Machine-learning estimates, not calculations

Formula  Symmetry  System  Method  Remark  Result
HZO  Pc  Na interstitial adjacent to Hf-site Zn, alloy with ordered site occupancy  ML-predicted HSE06  shallow levels aren't counted  transition level above valence band (+2/+1) 0.39 eV
4H-silicon carbide  -  Mn interstitial adjacent to Si-site Mg  ML-estimated HSE06  -  binding energy (positive if they attract) (between neutral defects) 4.07 eV
cubic scandium oxide  Ia-3  Sc-site Sr adjacent to Sc-site In  ML-HSE06  -  binding energy (positive if they attract) (between neutral defects) 0.19 eV
indium phosphide  -  C interstitial adjacent to In-site Hf  ML-predicted HSE06  -  binding energy (positive if they attract) (between neutral defects) 0.96 eV
diamond-cubic Ge  Fd-3m  vacancy of Ge next to interstitial Co  ML-HSE06  -  binding energy (positive if they attract) (between neutral defects) 1.84 eV
θ-alumina  C2/m  Li interstitial adjacent to Al-site Si  surrogate HSE06  -  binding energy (positive if they attract) (Fermi level at the conduction band's bottom) 1 eV
quartz (silica)  P3_221  Si-site Ge adjacent to Si-site Cu  estimated HSE06  shallow levels aren't counted  transition level above valence band (+1/0) 0.26 eV
HfSiO4  I41/amd  As on O's site next to Nb on Si's site  estimated HSE06  -  binding energy (positive if they attract) (As_O(-1) + Nb_Si(+1) → As_O–Nb_Si(0)) 1.29 eV